| Crystal | Symmetry | Theory | Remark | Result |
|---|---|---|---|---|
| a-HfO2 with a Sr3Mo overlayer | - | ML-r²SCAN | a learned potential made the glass | unrelaxed interfacial separation energy per unit area 2.67 J m-2 |
| Ge2 La2 S1 | Pbam, no. 55 | ML-r²SCAN | - | predicted electronic band gap 0.00 eV |